ML estimates for real and hypothetical materials (not simulated directly):

Q: What does ML-r2SCAN with HSE06 band edges give for Si on Al's site in AgAl3As2Se2 [P-4m2] (in the growth that favours it most) (remark: further charges may be stable)?
A: The formation energy (E$_{F}$ = E$_{g}$/2) is 0.72 eV.

Task: estimate the ML-r2SCAN with HSE06 band edges result for a hydrogen interstitial in titania (TiO$_{2}$) [No. 60] (in the growth regime where the defect forms most readily) (remark: further charges may be stable).
Answer: formation energy (E$_{F}$ = E$_{g}$/2) -0.17 eV

Q: What does an ML model of the study of a defect (r2SCAN+rVV10, against HSE06's band edges, with one trapped carrier's self-interaction removed) give for Y on Cd's site in CdZn2S3 [Cc] (remark: further charges may be stable)?
A: The defect formation energy E$_{f}$ (E$_{F}$ at midgap, most favorable chemical potentials) is 0.87 eV.

Q: What does an ML model of the study of a defect (r2SCAN, against HSE06's band edges) give for Mn on Si's site in MgBeSi2P4 [I-4] (remark: further charges may be stable)?
A: The defect formation energy E$_{f}$ (E$_{F}$ at midgap, most favorable chemical potentials) is 1.33 eV.

Task: estimate the ML-r2SCAN with HSE06 band edges result for the francium self-interstitial in FrTa$_{3}$O$_{12}$Se$_{2}$ [No. 164] (in the growth regime where the defect forms most readily) (remark: further charges may be stable).
Answer: formation energy (E$_{F}$ = E$_{g}$/2) 1.29 eV

Q: What does ML-r2SCAN with HSE06 band edges give for chlorine incorporated on the oxygen sublattice in MgGe$_{2}$O$_{5}$ [No. 2] (in the growth regime where the defect forms most readily) (remark: further charges may be stable)?
A: The formation energy (E$_{F}$ = E$_{g}$/2) is 1.60 eV.

Task: estimate the ML-r2SCAN+rVV10 with HSE06 band edges result for gadolinium incorporated on the tin sublattice in SnPbTe$_{2}$ [No. 160] (in the growth regime where the defect forms most readily) (remark: further charges may be stable).
Answer: formation energy (E$_{F}$ = E$_{g}$/2) 0.44 eV

Task: estimate the ML-r2SCAN with HSE06 band edges result for a copper interstitial in TaCa$_{2}$N$_{3}$ [No. 15] (in the growth regime where the defect forms most readily) (remark: further charges may be stable).
Answer: formation energy (E$_{F}$ = E$_{g}$/2) 1.82 eV

Task: estimate the ML-r2SCAN+rVV10 with HSE06 band edges result for phosphorus on the antimony site in ordered AlSb$_{0.5}$P$_{0.5}$ [No. 122] (in the growth regime where the defect forms most readily) (remark: further charges may be stable).
Answer: formation energy (E$_{F}$ = E$_{g}$/2) 0.13 eV

Q: What does an ML model of the study of a defect (r2SCAN+rVV10, against HSE06's band edges) give for germanium incorporated on the sulfur sublattice in Ag$_{2}$S$_{3}$ [No. 43] (remark: further charges may be stable)?
A: The defect formation energy E$_{f}$ (E$_{F}$ at midgap, most favorable chemical potentials) is 1.02 eV.

Q: What does ML-r2SCAN with HSE06 band edges give for O on Ir's site in LaIrO3 [Cm] (in the growth that favours it most) (remark: further charges may be stable)?
A: The formation energy (E$_{F}$ = E$_{g}$/2) is 0.57 eV.

Task: estimate the ML-r2SCAN with HSE06 band edges result for silver on the copper site in Al$_{2}$CuAgO$_{4}$ [No. 187] (in the growth regime where the defect forms most readily) (remark: further charges may be stable).
Answer: formation energy (E$_{F}$ = E$_{g}$/2) 0.32 eV